Neural-network predictions for real and hypothetical materials

ML-r2SCAN+rVV10 gives Pt(111) in contact with C-terminated ζ-Fe2N-structured W2C(110) (remark: this method failed a lab check) a work of separation of 3.67 J/m².
ML-r2SCAN+rVV10 with HSE06 band edges predicts that the trigonal La2O3(01-11)/rhombohedral NaHoS2(0001) interface (remark: 4f levels left out) has a valence offset (film less substrate) of -1.24 eV.
ML-r2SCAN with HSE06's shift predicts that amorphous Te60Sb29As11 (remark: a learned potential made the glass; this method failed a lab check) has a predicted Tauc gap of 0.63 eV.
ML-r2SCAN with HSE06 band edges gives the IrSn/ZnSe(001) interface (remark: this method failed a lab check) an electron barrier of 1.17 eV.